This document contains no calculations or measurements, only machine-learned estimates of what each named method would give. Some random noise has been added.

If you need the relaxed adhesion energy (work per area to split the interface, minimized over which surface keeps the impurity) for a film of Ni(001) on β-gallia-type Ga2O3(010) with 11.6 atoms/nm² of C at the interface (remark: this method failed a lab check: a work of adhesion's change between two substrates), ML-r2SCAN+rVV10 gives 1.4 J/m2.
For reference, the ML-r2SCAN relaxed separation work (lower of the values for leaving the impurity on the film or on the substrate) for the Pt(111)/fluorite-type PbF2(111) interface with Mg at 0.44 monolayer coverage (remark: not checked against measurements) is about 1.7 J/m2.
Q: What is the ML-r2SCAN interfacial work of separation (both surfaces relaxed, impurity retained by the one that binds it more strongly) for Ru(0001) deposited over P at a dose of 1.1e15 cm^-2 on SrO(001) (rock salt structure) (remark: not checked against measurements)? A: 0.48 J/m².
The ML-r2SCAN+rVV10 prediction for the separation energy per unit area (after relaxation, impurity kept on the side that minimizes the energy) of the Au(001)/scheelite-type HfGeO4(001) interface after the addition of an amount of P equivalent to 0.38 ML (remark: this method failed a lab check: a work of adhesion's change between two substrates) is 0.6 J/m².
Note that the ML-r2SCAN interfacial work of separation (both surfaces relaxed, impurity retained by the one that binds it more strongly) for an overlayer of Sb(0001) on TaN-ended ε-TaN-type TaN(11-21) with 1.3e15 C atoms per square centimetre at the buried interface (remark: not checked against measurements) is 0.2 J/m².
Note that the ML-r2SCAN separation energy per unit area (after relaxation, impurity kept on the side that minimizes the energy) for a film of Rh(111) on rock salt-type TiN(001) with 10.1 atoms/nm² of F at the interface (remark: not checked against measurements) is 0.46 J/m².
Density functional theory with ML-r2SCAN+rVV10 puts the relaxed work of separation (impurity left on the energetically preferred surface) for the Tl(0001)/Fe2P-type Pd2Si(0001) boundary decorated with C at a dose of 4.8e14 cm^-2 (remark: this method has passed no lab check, and failed one on pairs that react) at 1.2 J/m².
The ML-r2SCAN prediction for the relaxed work of separation (cost per unit area of detaching the film, with the impurity on the more favourable face) of a film of Nb(110) on MgO(001) (rock salt structure) with 2.8 atoms/nm² of F at the interface (remark: not checked against measurements) is about 0.2 J/m².
We consider Al(111) bonded to MgB-ended aluminium diboride-type MgB2(10-14) with Cr impurities at 7.8e14 cm⁻² in between (remark: this method has passed no lab check, and failed one on pairs that react), for which the ML-r2SCAN+rVV10 relaxed separation energy per unit area is about 3.4 J/m2.
ML-r2SCAN puts the work of separation after relaxation for a film of Nb(110) on N-ended Ta2N(-12-11) (ε-Fe2N structure) with an amount of Ti equivalent to 0.62 ML at the interface (remark: not checked against measurements) at 3.4 J/m².
Evaluating the relaxed adhesion energy (work per area to split the interface, minimized over which surface keeps the impurity) for Cd(0001) bonded to B-ended AlB2(0001) (aluminium diboride structure) with a sheet density of 1.1e15 B atoms per cm² in between (remark: this method has passed no lab check, and failed one on pairs that react) with ML-r2SCAN+rVV10 gives 0.9 J/m².
At the ML-r2SCAN level, the interfacial work of separation for Sn(100) on B-ended aluminium diboride-type ScB2(11-21) with Cl at a coverage of 1/2 ML trapped beneath the film (remark: not checked against measurements) is about 0.5 J/m².
According to ML-r2SCAN, the work of separation (relaxed separated slabs minus the joined interface, per unit area, with the impurity on its preferred side) for a film of Ru(0001) on rock salt-type NbC(001) with O at a coverage of 2/3 ML at the interface (remark: not checked against measurements) equals 0.86 J/m².
The table lists the ML-r2SCAN film-substrate work of separation (including relaxation, with the impurity remaining on the surface where it is more stable) for an overlayer of Pb(001) on NiSi(111) (MnP structure) with B at a dose of 1.1e15 cm^-2 at the buried interface (remark: not checked against measurements) as 0.8 J/m².
